| Formula | Symmetry | Method | ħω_p [eV] |
|---|---|---|---|
| Sr5Sn5Si2 | C2/m | ML-r2SCAN meta-GGA | 2.66 |
| Ca2Rh4InAs3 | P-4m2 | ML-r2SCAN meta-GGA | 3.51 |